Lu14.6Si12.4In10.5O62.5 glass / ML-r2SCAN+rVV10 (remark: a learned potential made the glass) / avg. CN of cations: 5.28
Pt6TeV (P4/mmm) / ML-r2SCAN / current spin polarisation P: 11 %
VAs2 (P4/nmm) / ML-r2SCAN / total magnetic moment per atom: 0.000 μ_B/atom
Ca3O26Si4Ta6 (I-42m) / ML-r2SCAN / largest longitudinal component of the piezoelectric stress tensor in any direction: 0.71 C m⁻²
BaGeMgO6Si (P2_1) / ML-r2SCAN / refr. index: 1.72
AlOSc4V (Cmcm) / ML-r2SCAN / bare conduction-electron plasma energy Ep: 1.38 eV
Mg6Pd2In (Immm) / ML-r2SCAN / ρλ along the worst axis: 20.0 ×10⁻¹⁶ Ω m²
H4IrLi3 (Cmcm) / ML-r2SCAN / position of the strongest infrared absorption band: 1677 cm^-1
STi (Pm-3m) / ML-r2SCAN / lowest plasmon energy: 16.7 eV
Au4GaMg5 (P4/mmm) / ML-r2SCAN / negative of the ratio of the real to the imaginary part of the permittivity at 633 nm: 2.62
Zr3In2Ga (Cmmm) / ML-r2SCAN / minimum unscreened plasma energy over polarizations: 3.62 eV
(001)-oriented BeCdP4Si2 surface (I-4) / ML-r2SCAN / ESS − EV (filled surface states): 0.232 eV
BaGe2In2Zn (P-3m1) / ML-r2SCAN / wavelength of the reflectance dip: 542 nm
Ca6Co3FeO12 (C2) / ML-r2SCAN+U and HSE06 / ionic permittivity: 11.9
HfRhGa2 (P4/mmm) / ML-r2SCAN / absorptive part of the interband relative permittivity at 5 eV: 10.4
B2Ba2O5 (Pna21) / ML-r2SCAN and HSE06 / magnitude of dh: 0.98 pC/N
Co3MgNi2O21P4V2 (P1) / ML-r2SCAN+U and HSE06 / electronic polarizability: 37.8 Å³ per formula unit
La6CAl2N (Fm-3m) / ML-r2SCAN+rVV10 / absorptive part of the interband relative permittivity at 5 eV: 6.18
As2K4PdS9 (I-43m) / ML-r2SCAN+rVV10 shifted to the HSE06 gap / V-number: 7.9
LiMo3O10Rb (Pnma) / ML-r2SCAN shifted to the HSE06 gap / predicted excess of the optical onset over the energy gap: 0.130 eV
Cs3RbW3Au2O10 (C2/m) / ML-r2SCAN shifted to the HSE06 gap / refractive index at 589 nm: 1.93
Cu2Dy2O5 (C2/c) / ML-r2SCAN / density-of-states mass of conduction electrons: 9.4 m_e
ordered Cu4As0.4P0.6 (I4/m) / ML-r2SCAN / bare conduction-electron plasma energy Ep: 3.93 eV
V3WSn2C2 (P3m1) / ML-r2SCAN / ωp,max: 5.04 eV